The following values are all machine-learning estimates of the named functional's results, rather than calculations or measurements. Some random noise has been added.

The surrogate r2SCAN data give the film-substrate work of separation (including relaxation, with the impurity remaining on the surface where it is more stable) for the Ag(001)/molybdenum disilicide-type WSi2(001) interface with 13.0 N atoms per square nanometre (remark: not checked against measurements) as 0.9 J/m².
For the relaxed work of separation (cost per unit area of detaching the film, with the impurity on the more favourable face) for a layer of Cr(110) on a substrate of anti-CdI2-type Ta2C(01-12) with 5.9e14 N atoms per square centimetre sandwiched between them (remark: this method has passed no lab check, and failed one on pairs that react), the surrogate r2SCAN+rVV10 value is 3.6 J/m².
For the Al(111)/antifluorite-type Li2O(111) interface after the addition of B at 1.00 monolayer coverage (remark: this method failed a lab check: a work of adhesion's change between two substrates), the surrogate r2SCAN+rVV10 relaxed separation work (lower of the values for leaving the impurity on the film or on the substrate) is 1.3 J/m2.
Result for rock salt-type ZrN(001) coated with Li(110), with a sheet density of 1.3e15 S atoms per cm² at the boundary (remark: this method has passed no lab check, and failed one on pairs that react), surrogate r2SCAN+rVV10 level, interfacial work of separation: 0.75 J/m².
Next is an interface holding 12.9 atoms/nm² of Cl between Cu(111) and Ti-ended 211 MAX-type Ti2SC(0001) (remark: this method has passed no lab check, and failed one on pairs that react), where surrogate r2SCAN+rVV10 puts the work of adhesion (energy per area to part the interface into relaxed surfaces, leaving the impurity where the energy is lower) at 0.8 J/m².
For zinc blende-type SiC(110) coated with Au(111), with an amount of S equivalent to 1/2 ML at the boundary (remark: not checked against measurements), we find the surrogate r2SCAN interfacial work of separation to be 0.0 J/m2.
The surrogate r2SCAN result for the relaxed adhesion energy (work per area to split the interface, minimized over which surface keeps the impurity) of a film of Sb(0001) on LaOBr(001) (matlockite structure) with Mg at a coverage of 1.56 ML at the interface (remark: not checked against measurements) is about 0.0 J/m2.
For the relaxed adhesion energy (work per area to split the interface, minimized over which surface keeps the impurity) for TiO2-ended cubic perovskite-type SrTiO3(001) coated with Mo(110), with 1.2e15 Ti atoms per square centimetre at the boundary (remark: not checked against measurements), the surrogate r2SCAN value is 3.02 J/m2.
We consider the Pt(001)/berlinite-type GaPO4(01-12) interface with S at a dose of 5.2e14 cm^-2 (remark: this method failed a lab check: a work of adhesion's change between two substrates), for which the surrogate r2SCAN+rVV10 relaxed work of separation (cost per unit area of detaching the film, with the impurity on the more favourable face) is about 0.4 J/m2.
Surrogate r2SCAN+rVV10 puts the relaxed work of separation (impurity left on the energetically preferred surface) for W(110) on Ni2Si(210) (Co2Si structure) with Si at an areal density of 7.3 nm^-2 between them (remark: this method has passed no lab check, and failed one on pairs that react) at 3.3 J/m2.
For the interfacial work of separation for Ag(111) on ζ-Fe2N-type W2C(111) with C at 1/2 monolayer coverage trapped beneath the film (remark: this method has passed no lab check, and failed one on pairs that react), the surrogate r2SCAN+rVV10 value is 1.76 J/m2.
System: a film of Rh(111) on In2O3(0001) (corundum structure) with 1/3 ML of Cl at the interface (remark: this method failed a lab check: a work of adhesion's change between two substrates); functional: surrogate r2SCAN+rVV10; relaxed work of separation (impurity left on the energetically preferred surface): about 0.6 J/m2.
Surrogate r2SCAN+rVV10 | the Y(0001)/ε-TaN-type TaN(10-11) interface with F at an areal density of 5.0 nm^-2 (remark: this method has passed no lab check, and failed one on pairs that react) | relaxed adhesion energy (work per area to split the interface, minimized over which surface keeps the impurity) | about 2.6 J/m2
